# Neural-network predictions for materials that may not exist (not simulated directly)

[ML-r²SCAN] ThTiO4 (P-1): valence band DOS mass = 5.4 m0